Approximate values from a learned model for known or invented materials (not calculations)

| formula | symmetry | case | method | remark | result |
|---|---|---|---|---|---|
| 4H-SiC covered by a-Y0.8Ta0.2O1.7 | - | - | ML-r2SCAN with hybrid band edges | a learned potential made the glass; this method failed a lab check | CBO (Y0.8Ta0.2O1.7 minus 4H-SiC) 0.15 eV |
| Al4SnSiP4 | R3m | temperature: 300 | ML-r2SCAN | - | Tr(κL)/3 of the isotopically pure material at 300 K (BTE, r2SCAN functional) 47 W/(m K) |